Na(110) on LiCl(001) (rock salt structure)
functional: ML-r2SCAN+rVV10
remark: this method failed a lab check
work of interfacial separation per unit area: 0.19 J/m^2

face-centered cubic Pd, isolated Ba solute atom
functional: ML-r²SCAN
impurity solution energy relative to its pure element: 0.56 eV

Ca4Zr2Zn3O11 in P-1, (221) surface
functional: ML-r²SCAN
VBM depth below vacuum: 5.14 eV

Mg(10-11) contact to CaZrO3(001)
functional: ML-r2SCAN+rVV10 with HSE06 band edges
remark: this method failed a lab check
Schottky barrier Φn: 0.78 eV

NbCr2/In2AsP(001) Schottky contact
functional: ML-r2SCAN with HSE06 band edges
remark: this method failed a lab check
Schottky barrier Φn: 0.00 eV

La3MgAlO7 in #173
functional: ML-r²SCAN
compression modulus: 117 GPa

amorphous Ga0.16As0.25Se0.59
functional: an ML model of a learned potential
density ρ: 4.44 g/cc

SrCu2Ge2 in #139
functional: ML-r²SCAN
ρ(300 K): 12.6 μΩ cm

Sc4GeTe3 in P-6m2
functional: ML-r²SCAN
shear modulus G: 43.0 GPa

Se(10-10)/AgInS2(110)
functional: ML-r2SCAN+rVV10 with HSE06 band edges
valence-band offset (Se minus AgInS2): 0.42 eV

Ni5Al6O14 in #51
functional: ML-HSE
estimated bandgap energy: 4.33 eV

Cu5TeS3 in #160, (0001) face
functional: an ML model of the study of adsorption in HSE06 (starting from r2SCAN's structures)
H adsorption energy (HSE06): -0.09 eV

CsRbK2HfO4 in #46
functional: ML-r2SCAN+rVV10
hole effective mass: 5.1 m0

Au(100) contact to InGaO3(10-12)
functional: ML-r2SCAN+rVV10 with HSE06 band edges
remark: this method failed a lab check
Schottky barrier Φn: 0.14 eV

Sc0.6Ta0.4O1.9 on InGaAs2
functional: ML-r2SCAN with hybrid band edges
remark: a learned potential made the glass; this method failed a lab check
ΔEc (barrier for electrons): 2.53 eV

amorphous Nb0.11Ge0.47Sb0.05Se0.37
functional: ML-r2SCAN with HSE06's shift
remark: a learned potential made the glass; this method failed a lab check
estimated band gap energy by the Tauc method: 0.76 eV

Al(001) on a SrMoO4(112) substrate
functional: ML-r2SCAN+rVV10 with HSE06 band edges
Schottky barrier Φn: 0.62 eV

Ba3SrTi4O12 in #31, (110) face
functional: ML-r²SCAN
VBM depth below vacuum: 5.86 eV

ZnCdTe (50% Zn)/Zn0.1875Cd0.8125Se0.75Te0.25 interface on InAs(110)
functional: ML-HSE06+SOC
remark: this method failed a lab check
conduction-band offset (Zn0.1875Cd0.8125Se0.75Te0.25 minus Zn0.5Cd0.5Te): -0.91 eV

(CH3AsH3)2CdBr4 in #64
functional: ML-HSE06+D3
estimated bandgap energy: 3.77 eV

LiTl(110) contact to PrSF(001)
functional: ML-r2SCAN+rVV10 with HSE06 band edges
remark: this method failed a lab check; 4f levels left out
Schottky barrier Φn: -0.30 eV

La5Mg2Mn3O15 in #2, (011) face, from the bulk band edges
functional: ML-HSE
VBM depth below vacuum: 4.49 eV

HgAl2S4 in #82, (101) face
functional: ML-r2SCAN+rVV10
VBM depth below vacuum: 6.47 eV

Li4Sr3P4 in Immm
functional: ML-r²SCAN
remark: without LO-TO splitting
highest-frequency Γ mode without LO–TO splitting: 463 cm-1